Values estimated by a neural network for materials that may not exist.

We ran ML-r2SCAN+rVV10 on Pm-3m BaSnO3(100) on Pm-3m BaSnO3(110) (remark: this method failed a lab check) and found that its work of interfacial separation is 1.76 J m-2.